# Machine-learning estimates for possibly hypothetical materials (not calculations)

At the ML-r2SCAN+rVV10 with HSE06 band edges level, a NdBO3 (101) [Pnma]/ZnGeAs2 (100) [I-42d] junction, lattice match 2 (remark: 4f levels left out) shows a VBO (NdBO3 relative to ZnGeAs2) of -3.35 eV.

At the ML-r2SCAN+rVV10 with HSE06 band edges level, monolayer MoSSe (Se side down) on TiS2 (remark: this method failed a lab check) shows a φ_Bn of 1.81 eV.